Estimated by a model fitted to DFT

surrogate HSE06 run on h-BN, F on N's site next to La on B's site finished: energy released by the reaction F_N(0) + La_B(0) → F_N–La_B(0) = 3.06 eV